{"formula": "monoclinic NaZn(CO3)(OH)", "sg": "Pc, No. 7", "xc": "ML-r2SCAN meta-GGA", "remark": "without LO-TO splitting", "maximum zone-center phonon frequency (no LO-TO splitting) [cm-1]": 3391}